Machine-learning estimates, not calculations

polar orthorhombic HfO2, N atom occupying an O site next to Sc at a Hf site by ML-HSE06 (remark: shallow levels aren't counted) => +1/0 thermodynamic level (from VBM) 2.06 eV
α-Al2O3, O interstitial next to Cl at an interstitial site by ML-estimated HSE06 (remark: shallow levels aren't counted) => energy of the -1/-2 transition above the valence band top 4.6 eV